Estimated by a model fitted to DFT

P6222 NbGe2(10-11) on R-3c Al2O3(11-23) / estimated r²SCAN+rVV10 (remark: this method failed a lab check: work of separation) / separation work 1.6 J m-2
VRh3(100)/LuMg(100) / estimated r²SCAN+rVV10 / separation work 4.5 J m-2
Fm-3m Rb2S(110) on F-43m GaP(110) / estimated r²SCAN+rVV10 / separation work 0.7 J m-2
YH2(111)/Ta2AlC(0001) / estimated r²SCAN+rVV10 / separation work 2.6 J m-2
film of La(001) on BaO(110) (rock salt type) / estimated r²SCAN+rVV10 (remark: this method failed a lab check: a work of adhesion's change between two substrates) / ideal work of separation (W_sep) 1.4 J m-2
MoGe2(100)/Li2Te(110) / estimated r²SCAN+rVV10 (remark: this method failed a lab check: work of separation) / separation work 0.7 J m-2
P42/mnm IrO2(110) on Fd-3m LaNi2(100) / estimated r²SCAN+rVV10 / separation work 3.8 J m-2
ZrMo2(100)/TaN(10-11) (P-62m) / estimated r²SCAN+rVV10 / separation work 4.2 J m-2
FeSn(20-21)/Hf2Si(101) / estimated r²SCAN+rVV10 / separation work 3 J m-2
La2BiO2(101)/TiO2(112) (I41/amd) / estimated r²SCAN+rVV10 (remark: this method failed a lab check: work of separation) / separation work 1.5 J m-2
Be(0001) on Mo2N(101) (anti-anatase structure) / estimated r²SCAN+rVV10 (remark: this method has passed no lab check, and failed one on pairs that react) / ideal work of separation (W_sep) 3.4 J m-2
P63/mmc Ta4AlC3(0001) on P42/mnm IrO2(110) / estimated r²SCAN+rVV10 / separation work 4.7 J m-2
VB(010)/CrO2(101) / estimated r²SCAN+rVV10 / separation work 4 J m-2
Mo3Si(100)/Ti4O5(001) / estimated r²SCAN+rVV10 / separation work 3.1 J m-2
Ti6Ge5(010)/TiIr3(110) / estimated r²SCAN+rVV10 / separation work 5.5 J m-2
V3B2(110)/CoSi(111) / estimated r²SCAN+rVV10 / separation work 5 J m-2